formula & symmetry & system & theory & remark & vacancy-induced change in total magnetic moment [Bohr magnetons] \\
\hline
V$_2$IrN & R$\bar{3}$m, No. 166 & Vac$_{\mathrm{N}}^{×}$ center & ML-DFT-PBEsol & - & 0.002 \\
CrNiSb$_2$ & P6$_3$/mmc, No. 194 & V$_{\mathrm{Ni}}^{×}$ center & ML-DFT-r2SCAN & - & 0.026 \\
NdInTe$_2$ & R$\bar{3}$m, No. 166 & V$_{\mathrm{Te}}^{×}$ center & ML-r²SCAN+rVV10 & 4f moments left out & -0.001 \\
Al$_2$Cr$_3$N$_6$ & P6$_3$22, No. 182 & V$_{\mathrm{N}}^{×}$ center & ML-DFT-r2SCAN & - & 1.109 \\
AgInSnS$_4$ & P4$_3$22, No. 95 & V$_{\mathrm{S}}^{×}$ center & ML-DFT-r2SCAN & - & -0.001 \\
LaBiS$_3$ & Pnma, No. 62 & V$_{\mathrm{S}}^{×}$ center & ML-r²SCAN+rVV10 & - & 0.000 \\
CaSeO$_4$ & Pbcn, No. 60 & V$_{\mathrm{O}}^{×}$ center & ML-DFT-r2SCAN & - & 0.002 \\
Ti$_4$CS$_2$ & C2/m, No. 12 & V$_{\mathrm{S}}^{×}$ center & ML-DFT-r2SCAN & - & 0.002 \\